Estimates for ideal, clean interfaces

ML-estimated r²SCAN+rVV10 predicts that Fddd TiSi2(001) on R-3m CaCN2(01-12) (remark: this method failed a lab check: work of separation) has a work of separation of 0.8 J/m². ML-estimated r²SCAN+rVV10 gives Ta2C(10-10) with a TiAl(110) overlayer a work of separation of 5.1 J/m². ML-estimated r²SCAN+rVV10 gives TiAl3(101) with a MoGe2(101) overlayer a work of separation of 3 J/m². ML-estimated r²SCAN+rVV10 predicts that RbLuSe2(10-14) with an InP(110) overlayer has a work of separation of 0.6 J/m². ML-estimated r²SCAN+rVV10 predicts that AlGaN2(100) [wurtzite (11-20)] with a Na(110) overlayer (remark: this method failed a lab check: work of separation) has a work of separation of 0.9 J/m². ML-estimated r²SCAN+rVV10 predicts that CdZnTe2(112) [zincblende (110)] with a Na(110) overlayer (remark: this method failed a lab check: work of separation) has a work of separation of 0.7 J/m². ML-estimated r²SCAN+rVV10 predicts that P4/mbm V3B2(100) on F-43m TiPtGe(100) (remark: this method failed a lab check: work of separation) has a work of separation of 5 J/m². ML-estimated r²SCAN+rVV10 gives BaSnF6(11-20) with a cubic GeTe(111) overlayer a work of separation of 0.3 J/m².